Estimated by a model fitted to DFT

{"compound": "4H-SiC", "space_group": "P63mc", "system": "Sn on C's site next to interstitial vanadium (V, which isn't a vacancy)", "method": "surrogate HSE", "binding energy (positive if they attract) (between neutral defects) [eV]": 0.61}